ErMoB4 (Cmmm), neutral vacancy on the Er sublattice, μ_Er at the Er-rich limit; ML-r2SCAN; E_f 5.28 eV
Hf3SnO8 (P2), neutral vacancy on the O sublattice, μ_O at the O-rich limit; ML-r2SCAN; E_f 4.78 eV